Surrogate-model predictions

According to ML-predicted r2SCAN+rVV10, the CoSi (100)/Ca2Sn (100) interface (remark: this method failed a lab check: work of separation) has a W_sep of 1.71 J m-2.
According to ML-predicted r2SCAN+rVV10, the ZrCoBi (110)/La2Hf2O7 (110) interface has a W_sep of 0.94 J m-2.
According to ML-predicted r2SCAN+rVV10, the PdTe (10-11)/Mn2Au (001) interface has a W_sep of 2.42 J m-2.
According to ML-predicted r2SCAN+rVV10, the WSi2 (101)/Mo2N (001) interface has a W_sep of 3.23 J m-2.
According to ML-predicted r2SCAN+rVV10, the B6P (0001)/tetragonal HfO2 (101) interface has a W_sep of 2.32 J m-2.
At the ML-predicted r2SCAN+rVV10 level, La(111) on C(0001) (graphite structure) (remark: this method failed its lab check) shows a W_sep of 0.82 J m-2.
At the ML-predicted r2SCAN+rVV10 level, the BaMg2Sb2 (0001)/LiOH (001) interface shows a W_sep of 0.53 J m-2.
At the ML-predicted r2SCAN+rVV10 level, Pm-3n Mo3Ga(100) on R-3m PtCoO2(11-20) shows a W_sep of 3.32 J m-2.